# Learned estimates of DFT results for real and hypothetical materials (not simulated directly)

We ran ML-r²SCAN+rVV10 on the (001) surface of LiMnNbO5 (space group Pnma) and found that its ionization energy is 6.7 eV. When LuGa2Sn (space group Cmcm) is calculated with ML-r2SCAN, the phonon-limited resistivity at 300 K is 20 μΩ cm. When Co3Mn3Hf2O16 (space group Cm) is calculated with ML-r²SCAN+U, the mean electron effective mass is 15 m_e. When AlMo3N5 (space group P2/c, No. 13) is calculated with ML-r2SCAN, the shear modulus is 192 GPa. We ran ML-r2SCAN on strontium lutetium oxide (space group R3, No. 146) (remark: without LO-TO splitting) and found that its highest zone-center phonon frequency is 620 cm-1. We ran ML-HSE06 on Cd on Ge's site in Ag2CdGeS4 (space group P-1) (remark: further charges may be stable) and found that its transition level above valence band (0/-1) is 0.5 eV. When La2Pt2O7 (space group Fd-3m, No. 227) is calculated with ML-HSE06, the electronic permittivity is 5.9. We ran ML-r²SCAN+rVV10 on a Zr(0001)/rock salt-type ZrC(001) stack (remark: this method failed a lab check) and found that its work of separation is 3.2 J/m². When Y5Ru2Mg (space group I4/mcm, No. 140) is calculated with ML-r2SCAN, the plasma frequency is 2.2 eV. We ran ML-r2SCAN on Bi2PdB8N8 (space group R-3m) and found that its formation energy is -1.1 eV/atom. We ran ML-r²SCAN+rVV10 on Ca3Ge2Bi3Cl3O10 (space group P23, No. 195) and found that its hole mass is 10 m_e. We ran ML-r2SCAN on a dilute Sn solute in Cu (space group Fm-3m) and found that its heat of solution from its element is 0.5 eV. We ran ML-r2SCAN on CaY(110) (space group Pm-3m, No. 221) and found that its work function is 3.1 eV. When Sr3Fe2TeO9 (space group P63mc, No. 186) (at 300 K) is calculated with ML-r²SCAN+U, the isotopically pure lattice thermal conductivity is 1.6 W/(m K). When Ca2FeO2(GaO3) (space group Pbam, No. 55) is calculated with ML-HSE06, the electronic permittivity is 4.0. We ran ML-r²SCAN+rVV10 on the cubic Ta3Al2C(110)/SiC(111)B (F-43m) interface (remark: this method failed a lab check) and found that its work of separation is 4.9 J/m². When Ti in the Mo matrix (T = 400 K) is calculated with ML-r2SCAN, the free energy of segregation to grain boundaries is -0.1 eV. When a Ta(110)/fluorite-type PbF2(110) stack is calculated with ML-r²SCAN+rVV10 (remark: this method failed a lab check), the work of separation is 1.8 J/m². We ran ML-r2SCAN on CrMnAlB2 (space group Amm2, No. 38) and found that its bulk modulus is 194 GPa. When Mn on the Fe site in Ti2Mn3Fe3Sn2O15 (space group Pnma, No. 62) is calculated with ML-r²SCAN with HSE06 band edges (remark: further charges may be stable), the transition level above valence band (0/-1) is 1.7 eV. When Y4Pd3Al16 (space group P4/mmm) is calculated with ML-PBEsol, the formation energy is -0.6 eV/atom. When FrYNiO3 (space group Cmcm, No. 63) is calculated with ML-r²SCAN+rVV10, the formation energy is -2.3 eV/atom. We ran ML-r²SCAN+U on SrIr6O11 (space group P63/mmc) and found that its mean linear thermal expansion at 300 K is 6 ppm/K. When a-Al2O3 with a Pb3Y overlayer is calculated with ML-r2SCAN (remark: a learned potential made the glass), the unrelaxed work of separation is 0.9 J/m².